# ML estimates for real and hypothetical materials

[ML-DD-RSH-CAM with spin-orbit coupling] rubidium cerium aluminum fluoride Rb2CeAl3F15 (Fm-3m): predicted VBM–CBM gap = 9.32 eV
[ML-HSE06] tungsten molybdenum sulfide W2MoS6 (P-6m2): predicted VBM–CBM gap = 1.49 eV